formula; method; remark; ideal work of separation [J/m2]
Cr (110) on top of ReB2 (10−10); ML-r2SCAN+rVV10; this method failed a lab check; 5.1